Machine-learning estimates, not calculations

| formula | theory | remark | result |
|---|---|---|---|
| Pd(111) deposited on CuAl2-type W2B(101) | surrogate r2SCAN+rVV10 | this method has passed no lab check, and failed one on pairs that react | work of separation (WoS) 4.8 J m-2 |
| Cmcm YGe3(010) on Fm-3m Na2O(111) | surrogate r2SCAN+rVV10 | this method failed a lab check: work of separation | work of interfacial separation 0.67 J m-2 |
| NiAl(110) on YB-ended YB2(11−21) (aluminium diboride structure) | surrogate r2SCAN+rVV10 | this method has passed no lab check, and failed one on pairs that react | work of separation (WoS) 2.84 J m-2 |
| Cmcm Fe3Al2Si4(001) on P63/mmc CaIn2P2(0001) | surrogate r2SCAN+rVV10 | this method failed a lab check: work of separation | work of interfacial separation 2 J m-2 |
| hexagonal Ti(0001) with a rhombohedral B13C2(0001) overlayer | surrogate r2SCAN+rVV10 | - | work of interfacial separation 5.7 J m-2 |
| orthorhombic MoO3(100) with a cubic LaH2(110) overlayer | surrogate r2SCAN+rVV10 | this method failed a lab check: work of separation | work of interfacial separation 3.08 J m-2 |
| orthorhombic La2TiO5(100) with a L12-ordered CuAu3(110) overlayer | surrogate r2SCAN+rVV10 | this method failed a lab check: work of separation | work of interfacial separation 1.42 J m-2 |
| body-centered cubic Li(110) with a hexagonal LaGa2(10-12) overlayer | surrogate r2SCAN+rVV10 | - | work of interfacial separation 1.74 J m-2 |